{"formula": "La6Zn2Si", "sg": "C2/m, monoclinic", "xc": "ML-r²SCAN", "R(650 nm) [%]": 64.3}
{"formula": "La3SiSn2Sb3O18", "sg": "C2/m", "xc": "ML-r²SCAN", "highest Γ-point LO phonon wavenumber [cm⁻¹]": 881}
{"formula": "Sc2AgAu4Al", "sg": "R-3m, rhombohedral", "xc": "ML-r²SCAN", "interband ε2 at 1.25 eV": 23.4}
{"formula": "Na6Li3AgAu2", "sg": "P1", "xc": "ML-r2SCAN+rVV10", "remark": "probably metallic, and in good metals electrons carry most of the heat", "κph,min [W/m·K]": 0.393}
{"formula": "Zr2Ti2Zn", "sg": "C2/c, monoclinic", "xc": "ML-r²SCAN", "interband ε2 at 5 eV": 6.85}
{"formula": "Na2SnGeF8", "sg": "P21/c, monoclinic", "xc": "ML-r²SCAN", "CB1–CB2 separation [eV]": 0.22}
{"formula": "Na2Sc6UTi3Cr6O28", "sg": "C2/m", "xc": "ML-r²SCAN", "total IR intensity [km/mol]": 42235}
{"formula": "Cs3SmAc2O6", "sg": "C2/m", "xc": "ML-r2SCAN shifted to the HSE06 gap", "νd": 32.7}
{"formula": "Pu4RhGa12", "sg": "Im-3m, cubic", "xc": "ML-r²SCAN", "elastic constant C12 [GPa]": 45}
{"formula": "Co5Hg2Ir5", "sg": "P63/m, hexagonal", "xc": "ML-r²SCAN", "interband ε2 at 0.5 eV": 98}
{"formula": "Ba2Ru2Ti2N", "sg": "C2/m, monoclinic", "xc": "ML-r²SCAN", "remark": "probably metallic, and in good metals electrons carry most of the heat", "κph,min [W/m·K]": 0.506}
{"formula": "Zr2Co2GeSiC", "sg": "Cm, monoclinic", "xc": "ML-r²SCAN", "RMS Fermi velocity [×10⁵ m/s]": 2.76}
{"formula": "Ca2MoVO7", "sg": "Cm, monoclinic", "xc": "ML-r2SCAN+U and HSE06", "max. energy harvesting FoM [GPa]": 2.63}
{"formula": "K2Li3GaO4", "sg": "Ibam, orthorhombic", "case": "(101) surface plane", "xc": "ML-r²SCAN", "ESS − EV (filled surface states) [eV]": 0.311}
{"formula": "ScPd5Zn4", "sg": "P4/mmm, tetragonal", "xc": "ML-r²SCAN", "SOC-corrected cohesive energy [eV atom⁻¹]": 3.71}
{"formula": "Ag2Ga2Te3Se", "sg": "C2", "xc": "ML-r2SCAN+rVV10 and r2SCAN", "largest shear component of the piezoelectric strain tensor [pC/N]": 6.7}
{"formula": "HfRhIn", "sg": "Pnma, orthorhombic", "xc": "ML-r²SCAN", "interband ε2 at 3 eV": 15.4}
{"formula": "Sc15Ge5SbS9", "sg": "Fmm2, orthorhombic", "xc": "ML-r²SCAN", "interband ε2 at 2 eV": 12.3}
{"formula": "TaOBr3", "sg": "P-421m, tetragonal", "case": "at 300 K", "xc": "ML-r2SCAN+rVV10", "κ_lat [W/m·K]": 3.11}
{"formula": "Rh5SiB2", "sg": "Immm, orthorhombic", "xc": "ML-r²SCAN", "elastic constant C11 [GPa]": 342}
{"formula": "KAg2UBr8", "sg": "P-1, triclinic", "xc": "ML-r2SCAN+U+rVV10 shifted to the HSE06 gap", "birefringence at 589 nm": 0.59}
{"formula": "Ba3Mn2N5F2", "sg": "I4/mmm, tetragonal", "xc": "ML-r²SCAN", "RMS Fermi velocity [×10⁵ m/s]": 2.49}
{"formula": "CaAu(SeN3)2", "sg": "C2/c, monoclinic", "xc": "ML-r²SCAN", "band gap pressure coefficient [meV/GPa]": -17}
{"formula": "ZrMn6IrO16", "sg": "R-3m, rhombohedral", "case": "at 300 K", "xc": "ML-r2SCAN+U+rVV10", "isochoric heat capacity per unit volume [MJ/(m³ K)]": 2.73}